Surrogate-model predictions

MoSe₂(0001)/Ba₃MgNb₂O₉(0001) by ML-r2SCAN+rVV10 -> work of separation 0.45 J m-2
Al(100)/GdTaO₄(010) by ML-r2SCAN+rVV10 (remark: this method failed a lab check: work of separation) -> work of separation 0.83 J m-2
Ir₄Si₅(100)/tetragonal ZrO₂(101) by ML-r2SCAN+rVV10 (remark: this method failed a lab check: work of separation) -> work of separation 1.66 J m-2
RbLaO₂(101̄4)/BiOF(001) by ML-r2SCAN+rVV10 -> work of separation 0.75 J m-2
rhombohedral perovskite-structured LaAlO₃(101̄0)–Ir(001) interface by ML-r2SCAN+rVV10 (remark: this method failed a lab check: a work of adhesion's change between two substrates) -> work of separation 1.42 J m-2
ScAl₃(111)/Pt₂Si(112) by ML-r2SCAN+rVV10 -> work of separation 3.06 J m-2
Zn(0001) on Si-ended W5Si3(110) (W5Si3 structure) by ML-r2SCAN+rVV10 (remark: this method has passed no lab check, and failed one on pairs that react) -> work of separation 1.78 J m-2
P63/mmc Ti2AlC(0001) on Pm-3m ScRh3(110) by ML-r2SCAN+rVV10 -> work of separation 5.28 J m-2
Pm-3m YZn(100) on Fd-3m Lu2Ti2O7(100) by ML-r2SCAN+rVV10 (remark: this method failed a lab check: work of separation) -> work of separation 2.08 J m-2
Sr₂Nb₅O₉(001)/Cu₃TaTe₄(100) by ML-r2SCAN+rVV10 (remark: this method failed a lab check: work of separation) -> work of separation 1.11 J m-2
BaAg₂(112)/P(010) by ML-r2SCAN+rVV10 (remark: this method failed a lab check: work of separation) -> work of separation 0.96 J m-2
CoSn(101̄0)/Rh₂P(111) by ML-r2SCAN+rVV10 -> work of separation 2.75 J m-2
YH₂(111)/Cs₂GeF₆(111) by ML-r2SCAN+rVV10 (remark: this method failed a lab check: work of separation) -> work of separation 0.21 J m-2
TaTe₂(201̄)/CaHBr(001) by ML-r2SCAN+rVV10 (remark: this method failed a lab check: work of separation) -> work of separation 0.21 J m-2
ZrGe(110)/Ar(100) by ML-r2SCAN+rVV10 (remark: this method failed a lab check: work of separation) -> work of separation 0.14 J m-2
Pm-3m Ti3AlN(100) on Fm-3m LaSe(100) by ML-r2SCAN+rVV10 -> work of separation 1.99 J m-2